In place of calculations or measurements, all entries below give a machine-learned model's estimate of what the named method would yield. Some random noise has been added.

With ML-HSE06, the binding energy (drop in energy from two distant neutral defects to one neutral pair) for a complex of a single Ta interstitial and one Nb atom in an interstitial position at nearest-neighbour separation in SiGe, ordered as zinc blende (the real alloy is random) is 0.8 eV.
The ML-HSE06 binding energy (drop in energy from two distant neutral defects to one neutral pair) for the Pt_Si substitutional defect as a nearest neighbour of the Ba_Si substitutional defect in silicon is 1.45 eV.
The relaxed work of separation obtained with ML-r2SCAN+rVV10 for Co(0001) bonded to Al-ended 211 MAX-type Ti2AlN(0001) with 5.8 atoms/nm² of N in between (remark: this method has passed no lab check, and failed one on pairs that react) is 2.7 J/m2.
Note on TiN(001) on rock salt-type HfC(001) with an amount of B equivalent to 0.30 ML between them (remark: not checked against measurements): impurity-modified work of separation with ML-r2SCAN is about 1.38 J/m2.
With exchange and correlation described by ML-HSE06, the binding energy (separated minus paired, all defects neutral) for a pair of adjacent defects in bulk hexagonal BN comprising one vanadium atom in an interstitial position and Be occupying one B site is 4.20 eV.
The interstitial-to-cluster binding energy that ML-HSE06 assigns to an extra Zr atom between lattice sites trapped by the Te4V cluster in germanium (remark: all defects neutral) is 1.8 eV.
ML-r2SCAN dopant segregation energy for an interstitial Co atom at the interface of Si(001) with an overlayer of NiAs2 (remark: an idealized interface): -0.9 eV.
The value we adopt for the ML-r2SCAN segregation energy (dopant energy at the best interface site minus that inside the semiconductor) of the Te-on-Si substitution at the Si(111) face beneath a layer of NbB (relaxed from COD 1511254) (remark: an idealized interface) is -1.4 eV.
[ML-r2SCAN+rVV10] The relaxed separation work for a film of CoAl(110) on Al-ended AlB2(0001) (aluminium diboride structure) with H at an areal density of 4.7 nm^-2 at the interface (remark: this method has passed no lab check, and failed one on pairs that react) is 2.44 J/m2.
Based on ML-r2SCAN+rVV10, the relaxed separation energy per unit area for Ni(001)/Nb2O5(110) (B-type pentoxide structure) with H at 0.42 monolayer coverage between film and substrate (remark: this method failed a lab check: a work of adhesion's change between two substrates) is estimated at 1.5 J/m².
Within ML-HSE06, the trapping energy (energy released when the neutral cluster binds one more neutral interstitial) for the complex formed when a single Ti interstitial joins the Al2V complex in Ge comes to 2.63 eV.
Entry for a layer of In(101) on a substrate of ZrC(001) (rock salt structure) with 11.8 atoms/nm² of O sandwiched between them (remark: this method has passed no lab check, and failed one on pairs that react): ML-r2SCAN+rVV10 relaxed separation work (lower of the values for leaving the impurity on the film or on the substrate) = 1.42 J/m2.
